Predictions of a model fitted to DFT (not calculations)

## bilayer AuI
ML-r²SCAN+rVV10 results
remark: this method failed a lab check
interfacial work of separation: 0.26 J/m²

## TaI2Br2 in Pmm2, No. 25
ML-r²SCAN and r²SCAN+rVV10 results
static k value: 8

## Fe in Im-3m, No. 229, dilute Co solute
ML-r2SCAN results
solution energy referenced to the solute's elemental chemical potential: 0.0 eV

## Ga0.3125In0.6875As/GaAs heterojunction grown on InAs(001)
ML-HSE06+SOC results
remark: this method failed a lab check
band offset CBM(GaAs) − CBM(In0.6875Ga0.3125As): 0.2 eV

## interface between La2Si2O7 and 3C-SiC
ML-r²SCAN with hybrid band edges results
remark: a learned potential made the glass; this method failed a lab check
conduction band discontinuity (La2Si2O7 relative to 3C-SiC): 3.4 eV

## VRb3K6As2O12 in Pmm2, No. 25
ML-r2SCAN results
high-frequency dielectric constant ε_∞ (r2SCAN): 2.5

## Pnma IrGe(011) on Fm-3m ZrO2(110)
ML-r²SCAN+rVV10 results
remark: this method failed a lab check
separation work: 1.4 J/m²

## GaP(110) covered by TaPt2
ML-r²SCAN with HSE06 band edges results
remark: this method failed a lab check
electron Schottky barrier: 1.2 eV

## InLi7AsN5 in P-1, No. 2
ML-r2SCAN results
high-frequency dielectric constant ε_∞ (r2SCAN): 4.8

## BaCaLaBiO6 in P42/nnm
ML-HSE06 results
estimated band-gap energy: 3.8 eV

## WSc6O12 in R-3, No. 148
ML-HSE06 results
remark: without LO-TO splitting
ω_max(Γ): 851 cm^-1

## Zn4MoTi5 in P4/mmm, No. 123
ML-r2SCAN results
ħω_p: 2.7 eV

## Ca4LaGe2Pt3W in P3m1
ML-PBEsol results
incompressibility: 64 GPa

## V7Te5S9 in Cmcm, No. 63, Te and V on each other's sites, charge: 0
ML-r²SCAN+rVV10 results
formation energy of a pair of neighbouring anti-site defects: 3.7 eV

## BiZn2Na12O10 in Pmn21, No. 31
ML-r²SCAN, quasi-harmonic to first order results
α_V/3 at room temperature (r2SCAN): 19 ×10⁻⁶ K⁻¹

## ZnGaHgGeAsN3 in P-1, Li on Hg's site
ML-HSE06 results
remark: further charges may be stable
ε(1+/0) − E_v: 0.1 eV